crystal & theory & remark & formation energy [eV atom⁻¹] \\
\hline
non-crystalline AlAsS (atomic ratio Al:As:S = 12:32:56) & ML-r²SCAN+D3 & a learned potential made the glass & -0.32 \\